Predictions of a model fitted to DFT for materials that may not exist.

junction between In0.75Al0.25As0.625Sb0.375 and Al0.9375In0.0625As (substrate: InP0.5625Sb0.4375(001)); ML-HSE06 + SOC (remark: this method failed a lab check); ΔEv (In0.75Al0.25As0.625Sb0.375 relative to In0.0625Al0.9375As): 0.31 eV
monoclinic Ga6Ca2SrS12 (P2_1/c), temperature: 300; ML-r²SCAN+rVV10; isotropic average of the lattice thermal conductivity tensor at 300 K without isotopic disorder (phonon Boltzmann equation, r2SCAN meta-GGA): 0.99 W/m·K
orthorhombic NWV (Cmcm); ML-r2SCAN; enthalpy of formation: -0.71 eV per atom
Ca2Cr3Mo2AsWS14 (P3); ML-r2SCAN (remark: without LO-TO splitting); top zone-centre optical mode: 435 1/cm
WN–Ga2AsP(110) interface; ML-r2SCAN; interface energy: -0.83 J m-2
junction between Zn0.75Mg0.25S0.4375Se0.5625 and Ga0.5625Al0.4375As (substrate: AlAs(001)); ML-HSE06 + SOC (remark: this method failed a lab check); ΔEv (Zn0.75Mg0.25S0.4375Se0.5625 relative to Al0.4375Ga0.5625As): -1.15 eV
NbSn2–GaAs(001) interface; ML-r²SCAN with HSE06 band edges (remark: this method failed a lab check); Schottky barrier Φn: 0.75 eV
(10-1)-oriented monoclinic C3H6BiN9O surface (P2_1/c); ML-r²SCAN+rVV10; surface energy per unit area: 0.24 J m-2
Ti-terminated 211 MAX-structured Ti2SC(0001)–Ag(111) interface; ML-r²SCAN+rVV10 (remark: this method failed a lab check); interface separation energy: 3.25 J m-2
monoclinic SnHgF7 (P2_1/c); ML-r2SCAN; predicted VBM–CBM gap: 1.14 eV
monoclinic Pt3Ta4S16 (C2/m); ML-r²SCAN+rVV10; enthalpy of formation: -0.80 eV per atom
cubic platinum (Pt) (Fm-3m), diffusion of interstitial platinum, path: the easiest; ML-r²SCAN on a learned potential's paths; activation barrier for hopping: 0.68 eV
In0.0625Al0.5Ga0.4375As/In0.9375Al0.0625P on GaAs(001); ML-HSE06 + SOC (remark: this method failed a lab check); ΔEv (In0.0625Al0.5Ga0.4375As relative to In0.9375Al0.0625P): 0.11 eV
a-B8Cr22Fe58Zr12; ML-r2SCAN (remark: a learned potential made the glass; the modulus is about 15% above a fully relaxed glass's); Young's modulus: 122 GPa
crystalline Ru on amorphous SiO2; ML-r2SCAN (remark: a learned potential made the glass; this method failed a lab check); metal gate effective work function: 4.59 eV
orthorhombic Sr3Ge5 (Cmcm), diffusion of interstitial germanium, path: the easiest; ML-r²SCAN on a learned potential's paths; activation barrier for hopping: 0.52 eV